## CuZn3O3(10-11) [P3m1]
ML-DFT (r2SCAN) results
work function: 4.58 eV

## SrBi2O4 [P-42m], (110) surface, from the bulk band edges
ML-DFT (r2SCAN) results
ionization energy: 5.00 eV

## crystalline Nb3Ir on top of amorphous Al2O3, with 2 interfacial O atoms per nm²
ML-DFT (r2SCAN) results
remark: a learned potential made the glass; this method failed a lab check
effective work function: 4.14 eV

## Na2SiP2 [Ibam]
ML-r²SCAN and r²SCAN+rVV10 results
static dielectric constant: 11.9

## bilayer HfNBr
ML-r²SCAN+rVV10 results
remark: this method failed a lab check
work of separation: 0.254 J/m²

## Be5GaSb2 [P63mc]
ML-DFT (r2SCAN) results
shear modulus: 33.2 GPa

## monolayer h-BN on IrO2(110)
ML-r²SCAN+rVV10 results
unrelaxed work of separation: 0.70 J/m²

## InAs/In0.5Al0.5As0.8125Sb0.1875 interface, coherently strained to (110)-oriented InAs
ML-HSE06 + spin-orbit coupling results
remark: this method failed a lab check
hole barrier from the first layer into the second: -0.02 eV

## KxNa1−xNbO3 (x = 0.5)/SrxPb1−xHfO3 (x = 0.5) interface, coherently strained to (001)-oriented Ba0.5Pb0.5Hf0.75Sn0.25O3
an ML model of a dielectric-dependent hybrid + spin-orbit coupling results
remark: this method failed a lab check
electron barrier from the first layer into the second: 2.04 eV

## Ba2Ca10Cu5AgPb6(11-20) [R3m]
ML-DFT (r2SCAN) results
surface energy: 0.70 J/m2

## RbNbOBr4 [C2]
ML-r²SCAN+rVV10 results
mean electron effective mass: 2.29 m_e

## gadolinium orthoborate(0001) [R-3], from the bulk band edges
ML-DFT (r2SCAN) results
ionization energy: 5.93 eV